# Predictions of a model fitted to DFT for real and hypothetical materials (not simulated directly)

## ML WS₂ supported on Ni (111)
ML-r²SCAN+rVV10 with HSE06 band edges results
remark: this method failed a lab check
φBn: 0.82 eV

## ML PdS₂ supported on PdTe₂
ML-r²SCAN+rVV10 with HSE06 band edges results
remark: this method failed a lab check
φBn: 0.73 eV